* film of rhombohedral PtTe(0001) on rhombohedral GeSb2Te4(0001), fit 2: ML-r2SCAN+rVV10 (remark: this method failed a lab check) separation work 0.34 J/m^2